Cu1 Li1 Te1 [P4/nmm]; ML-DFT-r2SCAN; gap to the next-higher conduction band: 0.20 eV
Ba2 Hg1 Se3 [Pnma]; ML-r2SCAN+rVV10; gap to the next-higher conduction band: 0.24 eV
Sr4ZnO5 [P21]; ML-DFT-r2SCAN; gap to the next-higher conduction band: 1.04 eV
O20 Rb7 Ti8 [P2_1/m]; ML-DFT-r2SCAN; gap to the next-higher conduction band: 0.15 eV
C4H8BrNO2 [P2_1]; ML-r2SCAN+rVV10; gap to the next-higher conduction band: 0.02 eV
Be1 Cd3 S4 [I-42m]; ML-DFT-r2SCAN; gap to the next-higher conduction band: 1.50 eV
AgGaSeTe [I212121]; ML-DFT-r2SCAN; gap to the next-higher conduction band: 1.56 eV
Br1 Cl2 Y1 [P1]; ML-r2SCAN+rVV10; gap to the next-higher conduction band: 0.04 eV
Ba4Sb2O [I4mm]; ML-r2SCAN+rVV10; gap to the next-higher conduction band: 0.44 eV
Al2 P1 Sb1 [P-4m2]; ML-DFT-r2SCAN; gap to the next-higher conduction band: 0.55 eV
Ra2 Sb4 Si1 [I-42d]; ML-DFT-r2SCAN; gap to the next-higher conduction band: 0.06 eV
Ba6 S14 Ti1 Zn6 [I4/mcm]; ML-r2SCAN+rVV10; gap to the next-higher conduction band: 0.00 eV
Cu3 Fr3 S10 Si3 Tl2 [Cm]; ML-r2SCAN+rVV10; gap to the next-higher conduction band: 0.26 eV
Sr2GeBiAs [P21/m]; ML-r2SCAN+rVV10; gap to the next-higher conduction band: 0.43 eV
Nb1 O8 Sc2 Ta1 [P-1]; ML-DFT-r2SCAN; gap to the next-higher conduction band: 0.12 eV
C10H14CuO4 [P2_1/c]; ML-r2SCAN+rVV10; gap to the next-higher conduction band: 0.00 eV
Br4 Cl2 Rb2 Zr1 [C2/m]; ML-r2SCAN+rVV10; gap to the next-higher conduction band: 0.15 eV
HgGaCl3 [P21]; ML-r2SCAN+rVV10; gap to the next-higher conduction band: 0.59 eV
CsScCdS3 [Cmcm]; ML-r2SCAN+rVV10; gap to the next-higher conduction band: 0.10 eV
Cl1 H16 O1 Si19 Sr1 [P-1]; ML-r2SCAN+rVV10; gap to the next-higher conduction band: 0.13 eV
B2 Ge1 La2 O8 [Pbcn]; ML-DFT-r2SCAN; gap to the next-higher conduction band: 0.04 eV
B4 Br10 H12 O8 [P-1]; ML-r2SCAN+rVV10; gap to the next-higher conduction band: 0.39 eV
Cr2 In6 O8 Si1 [Fm-3m]; ML-DFT-r2SCAN; gap to the next-higher conduction band: 1.09 eV
C10H10Br2P6O2Zn [P21/m]; ML-r2SCAN+rVV10; gap to the next-higher conduction band: 0.01 eV